compound  space group  system  functional  remark  result
cubic LiCl(100)/orthorhombic FeSe₂(101) interface  -  -  ML-r2SCAN+rVV10 with HSE06 band edges  -  valence band lineup (LiCl measured from FeSe₂) -2.8 eV
Zr(0001) coating on Li₂SiO₃(100)  -  -  ML-r2SCAN+rVV10 with HSE06 band edges  -  n-SBH 1.9 eV
zirconium copper silicide Zr₃CuSi₂  Pnma  (102) face  ML-r2SCAN+rVV10  -  vacuum work function 3.8 eV
Cu₃WO(CrO₄)₂  P2₁/c  neutral chromium vacancy, Cr-rich  ML-r2SCAN+U  -  energy of formation 7.0 eV
Pb(111) coating on Ta₃N₅(110)  -  -  ML-r2SCAN+rVV10  this method failed a lab check  W_sep 0.7 J m-2
Li4BeF6  P-1  -  ML-HSE06  -  estimated bandgap energy 10.3 eV
AgGaP₂Se₆  Pbca  -  ML-HSE06  -  estimated bandgap energy 2.4 eV
amorphous Hf59La38Al3 oxide  -  -  ML-r2SCAN+rVV10  a learned potential made the glass  E 112 GPa
crystalline NbVN₂/a-ZrO₂ interface, interfacial oxygen 2 nm⁻²  -  -  ML-r2SCAN  a learned potential made the glass; this method failed a lab check  effective work function (EWF) 4.3 eV
orthorhombic SnS(100)/cubic GeTe(110) interface  -  -  ML-r2SCAN+rVV10 with HSE06 band edges  -  valence band lineup (SnS measured from GeTe) -0.4 eV
Na₂Cu(CO₃)₂  P2₁/c  at 300 K  ML-r2SCAN  -  κL (isotopically pure) 1.7 W m-1 K-1
Cd4AsS2I  I-42m  -  ML-r2SCAN+rVV10  -  electron effective mass 0.13 m_0